Machine-learning estimates, not calculations

crystal, symmetry, case, theory, "pair binding energy (neutral pair from neutral constituents, positive means attraction) [eV]"
monoclinic hafnium(IV) oxide, P21/c, Ta_Hf–Sc_Hf, estimated HSE06, 4.29